Li4AlN3 (ML-estimated shear modulus: 81 gigapascals)
For the model, NiCa3 gets an ML-estimated modulus of rigidity of 12 GPa.
Lab notebook, p. 12: ZrW2C3, ML-estimated Hill shear modulus = 180 GPa